# Properties predicted by machine learning for real and hypothetical materials (not calculations)

Calculations on rhombohedral Tl2Hg3Te3S3 (space group R3) with ML-G0W0 with spin-orbit coupling yield a predicted band gap Eg of 0.66 eV. Calculations on triclinic Ta3Cs4O6 (space group P-1) with ML-r2SCAN+U yield an electron effective mass m* of 2.09 m_e. With ML-r²SCAN, we obtain for the (121) surface of orthorhombic W2CaY6 (space group Immm) a work function Φ of 2.98 eV. With ML-r²SCAN, we obtain for monoclinic Fe2Ga6Y5B7 (space group P2/c) a predicted band gap Eg of 0.00 eV. Calculations on the InAs/MgSTe (6.25% Te) heterojunction, strained to In0.75Ga0.25P (110) with ML-HSE06 + SOC (remark: this method failed a lab check) yield a conduction band offset Ec(second layer) − Ec(first layer) of 1.12 eV. Calculations on the Lu0.6Pa0.4O1.9/GaN interface with ML-r2SCAN with hybrid band edges (remark: a learned potential made the glass; this method failed a lab check) yield a conduction band offset Ec(insulator) − Ec(semiconductor) of 1.36 eV. With ML-GGA-PBEsol, we obtain for cubic Os2Mo3C (space group P4132) a predicted band gap Eg of 0.00 eV. With ML-r²SCAN, we obtain for trigonal AuRu3Zn2Sc3 (space group P312) a shear modulus μ of 52 GPa. With ML-r²SCAN, we obtain for the (112) surface of tetragonal Cu2NaSr2TlO7 (space group P4/mmm) a work function Φ of 5.00 eV. Calculations on the GaAsP (6.25% P)/In0.25Al0.75As0.5625P0.4375 heterojunction, strained to GaAs (001) with ML-HSE06 + SOC (remark: this method failed a lab check) yield a conduction band offset Ec(second layer) − Ec(first layer) of 0.08 eV. With ML-r2SCAN+rVV10, we obtain for a film of Al(111) on Ni2B(101) (CuAl2 structure) (remark: this method failed a lab check) a work of interfacial separation per unit area of 3.80 J m-2. With ML-r2SCAN+rVV10, we obtain for rhombohedral As10S3 (space group R-3m) a bulk modulus B of 38.2 GPa.